amorphous Ge₀.₇₃B₀.₂₇O₀.₆₅₈N₀.₈₀₅ was studied in ML-r²SCAN+rVV10 (remark: a learned potential made the glass), where its formation energy relative to the pure elements equals -1.04 eV per atom.

amorphous Al50Ni26Hf24 oxide was studied in ML-r²SCAN+rVV10 (remark: a learned potential made the glass), where its formation energy relative to the pure elements equals -3.09 eV per atom.